Surrogate-model predictions

Formula  Case  Theory  Remark  Position of the +1/0 level above the VBM [eV]
polar orthorhombic HfO2  bromine in place of one oxygen atom paired with a Ti_Hf substitution  estimated HSE06  shallow levels aren't counted  3.52